Machine-learning estimates, not calculations

[surrogate DFT-HSE06] alpha-Al2O3 (R-3c), C on Al's site next to Te on O's site: binding energy ((C_Al–Te_O)⁺³ formed from C_Al⁺¹ + Te_O⁺², positive if bound) = 1.81 eV
[surrogate DFT-HSE06] baddeleyite-type HfO2, nearest-neighbor Li_i–Cu_i pair: binding energy ((Cu_i–Li_i)⁻² formed from Cu_i⁻¹ + Li_i⁻¹, positive if bound) = 0.32 eV
[surrogate DFT-HSE06] 4H-SiC (P63mc), nearest-neighbor Sb_C–Be_Si pair: binding energy ((Be_Si–Sb_C)⁺² formed from Be_Si⁰ + Sb_C⁺², positive if bound) = 3 eV
[ML-DFT-HSE06] monoclinic ZrO2 (P21/c), nearest-neighbor K_i–Fe_i pair: binding energy ((Fe_i–K_i)⁺⁴ formed from Fe_i⁺³ + K_i⁺¹, positive if bound) = -0.38 eV
[surrogate DFT-HSE06] ordered Hf0.5Zr0.5O2 (Pc), nearest-neighbor Na_i–F_i pair, ordered alloy structure: binding energy ((F_i–Na_i)⁰ formed from F_i⁻¹ + Na_i⁺¹, positive if bound) = 0.53 eV
[ML-estimated DFT-HSE06] InGaZnO4 (P2/m), Li on Zn's site next to S on O's site, an ordered alloy: binding energy ((Li_Zn–S_O)⁺¹ formed from Li_Zn⁻¹ + S_O⁺², positive if bound) = 1.31 eV
[estimated DFT-HSE06] beta-Ga2O3 (C2/m), nearest-neighbor V_O–W_Ga pair: binding energy ((W_Ga–V_O)⁺¹ formed from W_Ga⁺¹ + V_O⁰, positive if bound) = 0.29 eV
[ML-DFT-HSE06] Si-I, nearest-neighbor Pd_Si–Ge_Si pair (remark: shallow levels aren't counted): (+2/+1) level relative to the valence band maximum = 0.02 eV